* Im-3m Cs(110) on Imma BaAg2(112): ML-r²SCAN+rVV10 (remark: this method failed a lab check) work of separation 0.46 J/m²